* LaNdSc$_2$Se$_2$S$_2$O$_2$ [No. 29]: ML-DFT (r2SCAN) specific heat capacity at constant volume c$_V$ (T = 298 K) 0.359 J/g·K
* CaGa$_2$P$_2$O$_7$ [No. 155]: ML-DFT (r2SCAN) predicted ∂E$_g$/∂(ln V) -2.02 eV